Estimates, from a fitted model

Table. ML-estimated band gap energy [eV].
Rb3SnPS7: 2.6
FeInNa7S6: 2.2
Na4Yb2Y2GeO10: 3.8
Al0.65Cd0.35Sb0.45Te0.55: 1.9
SrCoSO [Cmcm, #63]: 1.3
C24H56BiBr9N4: 2.5
K3HoSb2: 0.9
AgRhS2: 1.1
As2Te2Se: 0.73
Ho0.02Dy1.98V2O7: 1.3
La2CoNbO6: 1.7
YLuO2.99S0.01 [Pnma, #62]: 6.0
K2Y2MgZn3Se8: 2.5
AgZnAsS3: 2.1
PPtS: 1.2
BaNiSnO4: 2.8
Rb3BP1.97Bi0.03: 2.1
Hf2N1.6H0.4O: 2.7
CsI0.97Br0.03 [Pm-3m]: 6.0
MnNiGa2O6: 1.8
Sb0.08Na1.92MoH4O6: 4.2
Sc2.4In0.6SbO3: 0.67
AgCuGa2S3.95O0.05: 2.5
Sr9Y3Si2Rh3O22: 2.7